Surrogate-model predictions

{"formula": "zinc-blende GaAs", "case": "F atom occupying an As lattice site neighboring a Ga-on-As antisite defect", "xc": "ML-estimated HSE06", "binding energy (positive if they attract) (F_As(0) + Ga_As(-2) → F_As–Ga_As(-2)) [eV]": 0.59}
{"formula": "wurtzite AlN", "sg": "P63mc", "case": "Ca on Al's site next to P on Al's site", "xc": "surrogate HSE06", "binding energy (positive if they attract) (Ca_Al(-1) + P_Al(+2) → Ca_Al–P_Al(+1)) [eV]": 1.4}
{"formula": "monoclinic HfO2", "case": "S atom occupying an O lattice site neighboring a Na interstitial defect", "xc": "estimated HSE06", "binding energy (positive if they attract) (S_O(+2) + Na_i(+1) → S_O–Na_i(+3)) [eV]": -0.24}
{"formula": "diamond cubic Si", "sg": "Fd-3m", "case": "Be on Si's site next to Ge on Si's site", "xc": "estimated HSE06", "binding energy (positive if they attract) (Be_Si(-2) + Ge_Si(0) → Be_Si–Ge_Si(-2)) [eV]": -0.01}
{"formula": "zinc-blende SiGe", "sg": "F-43m", "case": "Al on Si's site next to Cr on Ge's site, an ordered alloy", "xc": "estimated HSE06", "binding energy (positive if they attract) (between neutral defects) [eV]": 0.32}
{"formula": "wurtzite GaN", "sg": "P63mc", "case": "Sc atom occupying a Ga lattice site neighboring a Ti atom occupying a Ga lattice site", "xc": "ML-predicted HSE06", "binding energy (positive if they attract) (Sc_Ga(0) + Ti_Ga(+1) → Sc_Ga–Ti_Ga(+1)) [eV]": 0.13}
{"formula": "cassiterite (SnO2)", "case": "Ga atom occupying a Sn lattice site neighboring a La atom occupying a Sn lattice site", "xc": "estimated HSE06", "binding energy (positive if they attract) (Ga_Sn(-1) + La_Sn(0) → Ga_Sn–La_Sn(-1)) [eV]": 0.7}
{"formula": "wurtzite ZnO", "case": "Li atom occupying a Zn lattice site neighboring a N interstitial defect", "xc": "surrogate HSE06", "binding energy (positive if they attract) (Li_Zn(-1) + N_i(0) → Li_Zn–N_i(-1)) [eV]": 0.54}